film of Ce (111) on C-ended MoC (0001) (tungsten carbide type) by ML-r2SCAN+rVV10 (remark: this method failed a lab check) => reversible work per unit area to separate the interface into two free surfaces 5.78 J/m^2